# ML estimates for known or invented materials (not simulated directly)

In (101)/single-layer WSSe (S side down) by ML-r²SCAN+rVV10 -> unrelaxed work of separation 0.4 J/m²
BaBiIn2Sb (space group No. 12) by ML-r²SCAN+rVV10 -> estimated band gap 0.0 eV